Estimates, from a fitted model

For each compound: ML-estimated total thermal conductivity [W/(m K)]; ML-estimated rigidity modulus [GPa]; ML-estimated volume per atom [Å³]; ML-estimated formation energy [eV per atom]; ML-estimated T_m [K]
SiSnOF5 = 1.55 20.1 13.70 -2.90 695
SrCo4O7 = 4.22 50 11.07 -1.58 1670
Mn0.5Cd0.5Ga2Se4 = 1.47 20.6 25.1 -0.77 1225
I4/mcm Pt2CsBr5 = 0.81 6.9 31.2 -0.81 742
K2S3Sn = 1.19 8.9 29.4 -1.11 969
Cu3NbS3.84Se0.16 = 3.59 25.5 20.4 -0.71 1406
CrSbP = 5.5 75 17.29 -0.21 1215
CdSn2 = 32.6 12.3 26.0 0.00 469
InAgSF2 = 1.06 23.8 16.70 -1.55 1007
Rb2KF3 = 1.69 14.1 21.4 -2.90 1015
Gd2Si2S7 = 1.26 23.7 22.3 -1.56 1453
CaSbTi1.92V0.08O = 2.21 49.0 17.68 -1.69 1801
Ti2Na6S6O = 1.47 13.6 22.3 -1.59 989
MnEu2Si2 = 2.13 38.5 23.0 -0.60 1426
NaGaSi3O8 = 2.36 32.1 12.93 -2.90 1431
P-43m NbAg3Se0.6S3.4 = 0.77 12.8 25.3 -0.52 1124